Output of a DFT surrogate for possibly hypothetical materials

ML-r2SCAN meta-GGA run on orthorhombic Na5AlO4 [#61], at T = 300 K finished: cutoff frequency for 50% of the phonon heat transport = 56.9 cm⁻¹
ML-r2SCAN+rVV10 run on monoclinic K3TlIn2Br6 [#12] finished: formation energy with SOC = -1.35 eV atom⁻¹
ML-r2SCAN with HSE06 band edges run on tetragonal Li2Ag4Hg3Ge3S12 [#121], Ge vacancy, in the growth regime where the defect forms most readily (remark: further charges may be stable) finished: E_f(q = -1, EF = E_VBM) = 3.37 eV
ML-r2SCAN meta-GGA run on rhombohedral CaIrNiSn [#160] finished: Debye-averaged speed of sound = 2.24 km s⁻¹
ML-r2SCAN meta-GGA run on rhombohedral MgSi3Al3 [#166] finished: cell volume per atom = 19.6 A^3/atom
ML-r2SCAN meta-GGA run on Y5In3Ga2N10 [P41] finished: widest gap in the phonon density of states = 17 cm⁻¹
ML-r2SCAN shifted to the HSE06 gap run on orthorhombic SnNb2O7 [#65] finished: photon energy at which the direct absorption coefficient reaches 1 μm⁻¹ = 3.85 eV
ML-r2SCAN+rVV10 run on rhombohedral Ba5Ca3Te8 [#166], at T = 300 K finished: median heat-carrier lifetime = 15.7 ps
ML-r2SCAN+rVV10 run on monoclinic InV2O4 [#12] finished: C44 = 47.4 GPa
ML-r2SCAN meta-GGA run on hexagonal ZrTa4NbCr6 [#189] finished: density of states at the Fermi energy = 0.698 per eV per atom
ML-r2SCAN meta-GGA run on orthorhombic InCoGa [#62] finished: minimum unscreened plasma energy over polarizations = 2.28 eV
ML-r2SCAN+U run on cubic Li3Mg12FeO16 [#229] finished: predicted change in band gap per unit volumetric strain = -1.36 eV